Estimates, from a fitted model

For each compound: ML-estimated bulk modulus B [GPa]; ML-estimated enthalpy of formation ΔH_f [eV/atom]; ML-estimated thermal conductivity [W/(m K)]
Si4Cd5 64, 0.08, 10.7
In₀.₄₉Hf₀.₅₁H₃.₃ 42.1, -0.02, 2.84
LaAs2S2 56, -1.34, 1.41
V1.81Ru0.19 186, -0.13, 25.8
SiAs2O5 21.9, -2.00, 3.17
Li₂CeGe₂ 56, -0.65, 2.42
KLa3P4O15 87, -3.22, 2.57
NaHCeN₂ 64, -0.98, 6.0